Predictions of a model fitted to DFT for possibly hypothetical materials

With ML-r2SCAN+rVV10, we obtain for orthorhombic Li2 Sn1 Te3 (Cmc2₁) a cohesive energy with spin-orbit coupling of 2.85 eV/atom.